Learned estimates of DFT results for known or invented materials (not first-principles results)

With ML-r2SCAN with HSE06 band edges, we obtain for the GaN(0001)–FeNi interface (remark: this method failed a lab check) a barrier height Φ_Bn of 1.34 eV.